Machine-learning estimates, not calculations

2H-tungsten diselenide, Coᵢ-Liᵢ associate; ML-predicted HSE06; E_bind for Coᵢ⁰ + Liᵢ⁺¹ → (Coᵢ-Liᵢ)⁺¹ (positive means attraction): -0.04 eV
rutile SnO2 (P42/mnm), Al on Sn's site next to Sc on Sn's site; ML-HSE06; E_bind for Al_Sn⁰ + Sc_Sn⁰ → (Al_Sn-Sc_Sn)⁰ (positive means attraction): 0.79 eV
monoclinic hafnium oxide, C_O-W_Hf associate; estimated HSE06; E_bind for C_O⁺³ + W_Hf⁺¹ → (C_O-W_Hf)⁺⁴ (positive means attraction): 0.51 eV
wurtzite ZnO (P63mc), La on Zn's site next to interstitial Cu; ML-HSE06; E_bind for La_Zn⁺¹ + Cuᵢ⁺² → (La_Zn-Cuᵢ)⁺³ (positive means attraction): -0.92 eV